Machine-learning estimates for real and hypothetical materials:

ML-GW (G₀W₀@HSE06) run on MgZnWO4F2 (#13) finished: estimated bandgap energy = 6.28 eV
ML-HSE06 run on NaSeS2 (#15) finished: estimated bandgap energy = 1.46 eV